{"formula": "monoclinic OY5(1 1 1) slab", "sg": "C2/c, #15", "xc": "ML-DFT (r2SCAN)", "work function φ [eV]": 3.10}
{"formula": "K2MgH4(001) (I4/mmm) with a Co2FeAl(100) (Fm-3m) overlayer", "xc": "ML-r2SCAN+rVV10", "remark": "this method failed a lab check", "W_sep [J/m2]": 0.80}